Values estimated by a neural network for known or invented materials.

compound  method  remark  ΔE_form [eV atom⁻¹]
amorphous Al15Ge12Se73  ML-r2SCAN+rVV10  a learned potential made the glass  -0.34
amorphous Al84N16 at 2.633 g/cm³  ML-r2SCAN+rVV10  a learned potential made the glass  -0.18
a-Se-Ge-P (16 at.% Ge and 8 at.% P, balance Se)  ML-r2SCAN+rVV10  a learned potential made the glass  -0.07
Fe-B-Cu amorphous alloy (17 at.% B and 6 at.% Cu, balance Fe)  ML-r2SCAN  a learned potential made the glass  0.07